AlCa2FN2 [Pnma, #62] | ML-HSE | clamped-ion dielectric permittivity ε(∞): 4.1
melt-quenched amorphous 44HfO2-37ZrO2-19SiO2 (mol%) | ML-r²SCAN+rVV10 (remark: a learned potential made the glass) | modulus of elasticity: 126 GPa
Sr3BiCu4O12 [Pm] | ML-r²SCAN+U | shear modulus G: 52 GPa
RhSbZr [F-43m, #216], Se substituting for Sb (Se_Sb) | ML-HSE (remark: further charges may be stable) | E(0/+1) - E_VBM: 1.5 eV